Learned estimates of DFT results (not calculations)

At the ML-r²SCAN level, Tb4NiAu in F-43m (remark: 4f moments left out) shows a net magnetization of 0.001 μB per atom. According to ML-r²SCAN, Y2PtRhGa3Ge2 in Amm2 has a lightness in the CIE L*a*b* color space of 76.8. According to ML-r²SCAN, Pd6Sc5As in Immm has a product of resistivity and electron mean free path along the least favourable axis of 21.6 ×10⁻¹⁶ Ω m². According to ML-r²SCAN, Nb4CrNi5 in P4/mmm has an elastic stiffness C66 of 45.3 GPa.